These calculated values have been blurred a little, so none is exact

Compound	Symmetry	Case	Functional	Remark	Result
CuAu-I ordered InGaAs2	-	nearest-neighbour configuration of a single Ga vacancy and Si occupying one In site, an ordered alloy	approximate HSE06	Si_In–v_Ga(0) may not be converged; Si_In–v_Ga can rearrange into a lower defect; v_Ga can rearrange into a lower defect	binding energy of the 0 complex 0.27 eV
C	Fd-3m	Mn on interstitial sites with charge +1, diamond-cubic	approximate r2SCAN	-	migration barrier (in all three dimensions) 2 eV
ZnO	-	S_O + V_O complex in the +2 charge state, wurtzite	approximate HSE06	-	kinetic barrier to long-range diffusion (within the (0 0 1) plane) 2.16 eV
monoclinic ZrO2	P21/c	complex of a Ga_Zr substitution and substitutional strontium on the zirconium sublattice	approximate HSE06	-	fixed-charge binding energy for Ga_Zr(-1) + Sr_Zr(-2) → Ga_Zr–Sr_Zr(-3) 0.36 eV